ML estimates for materials that may not exist (not calculations)

[ML-r2SCAN with hybrid band edges] Mg0.6Hf0.4O0.85N0.37/Si3Ge interface (remark: a learned potential made the glass; this method failed a lab check): conduction band discontinuity (barrier for electrons) = 1.46 eV
[ML-r2SCAN with hybrid band edges] Tm0.9Ga0.1O1.5/monolayer WSe2 interface (remark: a learned potential made the glass; this method failed a lab check; 4f levels left out): conduction band discontinuity (barrier for electrons) = 2.29 eV
[ML-r2SCAN with hybrid band edges] Zn0.9Y0.1O1.05/GaN interface (remark: a learned potential made the glass; this method failed a lab check): conduction band discontinuity (barrier for electrons) = -0.57 eV
[ML-r2SCAN with hybrid band edges] Ho0.8Zr0.2O1.37N0.15/4H-SiC interface (remark: a learned potential made the glass; this method failed a lab check; 4f levels left out): conduction band discontinuity (barrier for electrons) = 0.06 eV